Estimates from a network trained on simulations

With ML-r²SCAN, we obtain for a neutral missing rhodium atom in BaRhAgSn2 [No. 119] (Rh-rich) an E_f of 0.76 eV. Calculations on a neutral missing palladium atom in La15Y12NbPd2 [No. 10] (Pd-rich) with ML-r²SCAN yield an E_f of 2.26 eV. Calculations on a neutral missing lanthanum atom in LaAlSi [No. 109] (La-rich) with ML-r²SCAN yield an E_f of 4.23 eV. With ML-r²SCAN+rVV10, we obtain for a neutral missing selenium atom in Pd3Se4 [No. 166] (Se-rich) an E_f of 1.59 eV. With ML-PBEsol, we obtain for a neutral missing oxygen atom in Lu6Si3MoO3 [No. 166] (O-rich) an E_f of 6.31 eV. With ML-r²SCAN, we obtain for a neutral S vacancy in Ag2ZnSiS4 [I-4] (S-rich) an E_f of 2.61 eV. Calculations on a neutral missing phosphorus atom in KLi2P [No. 59] (P-rich) with ML-r²SCAN yield an E_f of 3.76 eV. With ML-r²SCAN, we obtain for a neutral Y vacancy in Y2FeC4 [Ibam] (Y-rich) an E_f of 4.62 eV. With ML-r²SCAN, we obtain for a neutral missing calcium atom in Ca2Au [No. 139] (Ca-rich) an E_f of 1.25 eV. Calculations on a neutral missing zirconium atom in ordered Hf0.5Zr0.5S2 [No. 146] (Zr-rich) with ML-r²SCAN yield an E_f of 8.31 eV. With ML-r²SCAN, we obtain for a neutral missing silicon atom in CaSrSi [No. 62] (Si-rich) an E_f of 2.64 eV. Calculations on a neutral Pd vacancy in YMgPdGa [F-43m] (Pd-rich) with ML-r²SCAN yield an E_f of 1.72 eV.